Estimated by a model fitted to DFT

We ran estimated HSE06 on the In_Hf-Mn_i complex in monoclinic HfO2 and found that its binding energy (positive if they attract) (In_Hf(-1) + Mn_i(+2) → In_Hf–Mn_i(+1)) is 0.84 eV.